Estimated by a model fitted to DFT

monoclinic ZrO2 (P21/c), nearest-neighbour pair of one Sn atom in place of a host Zr atom and La at a site normally held by Zr / ML-HSE06 (remark: shallow levels aren't counted) / (-1/-3) level measured from the valence band maximum 4.4 eV